ML estimates for possibly hypothetical materials

formula & space group & system & method & E$_{vac}$ − E$_{F}$ [eV] \\
\hline
Pt$_{2}$Rh$_{3}$Li$_{3}$Ge$_{2}$ & P3m1 & (10-11) facet & ML-r2SCAN meta-GGA & 3.71 \\
Y2AlSi2 & P4/mbm & (111) surface & ML-r2SCAN meta-GGA & 3.86 \\